crystal	functional	remark	result
AgTaO3/AgTa0.5Sb0.5O3 interface grown on PbSnO3(001)	an ML model of a dielectric-dependent hybrid + SOC	this method failed a lab check	CBO (AgTa0.5Sb0.5O3 − AgTaO3) 0.1 eV
LaInO3/BiScO3 interface grown on SrHf0.75Sn0.25O3(001)	an ML model of a dielectric-dependent hybrid + SOC	this method failed a lab check	CBO (BiScO3 − LaInO3) -0.8 eV